# Predictions of a model fitted to DFT for real and hypothetical materials

Within ML-HSE06, Nd2O2Se (neodymium oxyselenide) (space group P-3m1) is found to have a birefringence of 0.01. Sr3Ga3P5 (space group R-3c) was studied in ML-HSE06, where its birefringence equals 0.10. Within ML-HSE06, Ca2Nb2SiPdO11 (space group P-1) is found to have a birefringence of 0.30. Within ML-HSE06, LiYS2 (space group R-3m) is found to have a birefringence of 0.20.